ML estimates

When Mg3VSe4 (Pm-3m) is calculated with ML-r2SCAN+U, with HSE06's ε∞, the static dielectric constant κ is 13.
We ran ML-r2SCAN+U, with HSE06's ε∞ on PbZrO4 (P21212) and found that its static dielectric constant κ is 25.
When SrAlH<sub>5</sub> (Pna2<sub>1</sub>, no. 33) is calculated with ML-r2SCAN, the static dielectric constant κ is 13.
When In<sub>2</sub>Ga<sub>5</sub>Te<sub>3</sub>As<sub>3</sub>S<sub>3</sub> (Pmm2, no. 25) is calculated with ML-r2SCAN and PBEsol+U, the static dielectric constant κ is 13.
When ZnGa<sub>2</sub>S<sub>4</sub> (I-4, no. 82) is calculated with ML-HSEsol, the static dielectric constant κ is 8.
We ran ML-r2SCAN on Hf3Zr4SiO16 (C2/c) and found that its static dielectric constant κ is 23.
When CsKBi2O4 (C2) is calculated with ML-B3LYP, the static dielectric constant κ is 10.
We ran ML-HSEsol on ZnCd<sub>3</sub>Ge<sub>4</sub>P<sub>8</sub> (P1, no. 1) and found that its static dielectric constant κ is 12.